Surrogate-model predictions

Calculations on a complex of a Cl atom occupying a C site and a Si vacancy in beta-SiC with estimated HSE06 (remark: shallow levels aren't counted) yield a +2/+1 thermodynamic level (from VBM) of 0.9 eV.
Calculations on Li substituting for Hf next to a Li atom at an interstitial site in monoclinic HfO2 with surrogate HSE06 (remark: shallow levels aren't counted) yield a (+1/0) level measured from the valence band maximum of 0.76 eV.